Surrogate-model predictions

When VTc(111) (Pm$\bar{3}$m)/Ba$_{2}$Bi$_{2}$O$_{5}$(10$\bar{1}$) (P2$_{1}$/c) is calculated with ML-estimated r2SCAN+rVV10 (remark: this method failed a lab check: work of separation), the work of separation is 2.74 J/m².

When tetrairon nitride (110) (Pm$\bar{3}$m)/gadolinium aluminate (001) (Pnma) is calculated with ML-estimated r2SCAN+rVV10 (remark: this method failed a lab check: work of separation), the work of separation is 2.66 J/m².

We ran ML-estimated r2SCAN+rVV10 on hafnium diboride (10$\bar{1}$1) (P6/mmm)/Ba$_{5}$Sb$_{4}$(100) (Cmce) (remark: this method failed a lab check: work of separation) and found that its work of separation is 1.88 J/m².

We ran ML-estimated r2SCAN+rVV10 on P63/mmc Tm(10-11) on I41/amd YVO4(100) (remark: this method failed a lab check: work of separation) and found that its work of separation is 2.68 J/m².

We ran ML-estimated r2SCAN+rVV10 on cerium(001) on titanium nitride (110) (remark: this method has passed no lab check, and failed one on pairs that react) and found that its work of separation is 3.43 J/m².

We ran ML-estimated r2SCAN+rVV10 on P63/mcm Zr5Al3C(10-10) on Fd-3m Ge(110) (remark: this method failed a lab check: work of separation) and found that its work of separation is 2.63 J/m².

When I4/mmm KAgO(110) on R3m Sb2TeSe2(0001) is calculated with ML-estimated r2SCAN+rVV10, the work of separation is 0.34 J/m².

We ran ML-estimated r2SCAN+rVV10 on Ir$_{3}$Ge$_{7}$(100) (Im$\bar{3}$m)/SrAgP(10$\bar{1}$0) (P6$_{3}$/mmc) (remark: this method failed a lab check: work of separation) and found that its work of separation is 1.62 J/m².

We ran ML-estimated r2SCAN+rVV10 on Bi$_{4}$Se$_{3}$(0001) (R$\bar{3}$m)/cesium hexafluorogermanate (111) (Fm$\bar{3}$m) (remark: this method failed a lab check: work of separation) and found that its work of separation is 0.18 J/m².

We ran ML-estimated r2SCAN+rVV10 on HfMo$_{2}$(100) (Fd$\bar{3}$m)/calcium(100) (Fm$\bar{3}$m) and found that its work of separation is 2.61 J/m².

We ran ML-estimated r2SCAN+rVV10 on hafnium oxide (001) (P4$_{2}$/nmc)/ZnO$_{2}$H$_{2}$(101) (P2$_{1}$2$_{1}$2$_{1}$) and found that its work of separation is 0.98 J/m².

We ran ML-estimated r2SCAN+rVV10 on tantalum(110) (Im$\bar{3}$m)/ruthenium ditelluride (110) (Pa$\bar{3}$) (remark: this method failed a lab check: work of separation) and found that its work of separation is 3.13 J/m².